Surrogate-model predictions

We ran estimated r²SCAN on interstitial nitrogen (Nᵢ) diffusion in monoclinic hafnium oxide (singly negative) and found that its migration barrier is 1.91 eV.